Approximate values from a learned model for possibly hypothetical materials (not simulated directly).

interface of β-Al0.5In0.25Ga1.25O3 with β-Al1.5Ga0.5O3 grown on β-AlGaO3(−201) by an ML model of a dielectric-dependent hybrid with spin–orbit coupling (remark: this method failed a lab check) -> ΔEc (second layer relative to the first layer) 1.04 eV
KTa0.75Sb0.25O3/NaNbO3 on Ba0.5Pb0.5TiO3(001) by an ML model of a dielectric-dependent hybrid with spin–orbit coupling (remark: this method failed a lab check) -> ΔEc (second layer relative to the first layer) -0.54 eV
interface of β-Al1.5Ga0.5O3 with β-Al0.25In0.25Ga1.5O3 grown on β-Al0.25In0.25Ga1.5O3(001) by an ML model of a dielectric-dependent hybrid with spin–orbit coupling (remark: this method failed a lab check) -> ΔEc (second layer relative to the first layer) -1.20 eV
interface of La0.5Y0.5ScO3 with La0.5Y0.5Al0.75Sc0.25O3 grown on LSAT(001) by an ML model of a dielectric-dependent hybrid with spin–orbit coupling (remark: this method failed a lab check) -> ΔEc (second layer relative to the first layer) 0.35 eV